Output of a DFT surrogate for possibly hypothetical materials (not first-principles results):

Compound, Space group, Functional, Static dielectric constant ε0
CaPdF5, Immm, ML-r2SCAN and HSE06, 7